Estimates, from a fitted model

For each compound: ML-estimated band gap [eV]; ML-estimated melting temperature [K]; ML-estimated formation enthalpy [eV/at.]
BaGd2CoS5 is 1.48 1700 -1.95
Al4S5 is 2.64 1300 -1.19
Sb₀.₀₂Bi₁.₉₈O₃ is 2.88 1100 -1.21
ZnInAgO₃ is 2.42 1500 -1.40
Na₂Al₃CuTe₆ is 1.90 1000 -0.72
Fe₂Se₃ (Pnma, No. 62) is 0.67 1000 -0.35
Pb₀.₈₇Sn₀.₁₃S is 0.60 1200 -0.50
AsBr₀.₆F₁.₄ is 3.71 380 -1.41
Gd₉Nb₃Sb₄Te₁₅Se₁₂ is 0.35 1300 -1.10
YbAsS₄ is 1.91 1100 -0.92
KMg₀.₈Be₀.₂Bi is 0.06 960 -0.48
Tl₂Li₂CrS₄ is 1.40 1000 -0.87
Tb3S2NO11 is 5.28 1500 -2.63
Ba₃AlIO₄ is 4.61 1800 -3.04
K₃BeIn₃Se₇ is 2.41 1000 -1.01
ZrSe₁.₄S₀.₆ is 1.24 1500 -1.59
ScO₆TaCa₀.₁Sr₁.₉ is 4.55 2800 -3.55
Na₂Ce(PO₄)₂ (P2₁/c, No. 14) is 2.61 1200 -2.87
Ba₃Sr₀.₁Cu₀.₉N₂O is 0.81 1300 -1.27
Rb₂La₂As₂O₉ is 5.27 1600 -2.62
Ag₃InS₂.₇Se₀.₃ (R3c, No. 161) is 1.60 990 -0.35
Rb₂TeS₂ is 1.83 760 -0.95
LiTi2BiO6 is 3.31 1400 -2.65
Zr₀.₄₁Ti₀.₅₉S₃ is 1.33 1400 -1.42
C₁₀H₁₀Se₀.₄S₀.₆ is 2.72 420 0.07
CuCd₂GaSe₄ is 1.37 1300 -0.62
InP₀.₇₆As₀.₂₄ is 1.15 1300 -0.35
Y2V3N7 is 1.17 1900 -1.20
MnAl₁.₇Bi₀.₃Te₄ is 1.26 1100 -0.54
Rb₂ZrMnCr₂O₁₀ is 1.39 1300 -2.33
Cd₄As₂Cl₃ is 1.91 890 -0.74
GaAu4S8 is 1.40 830 -0.14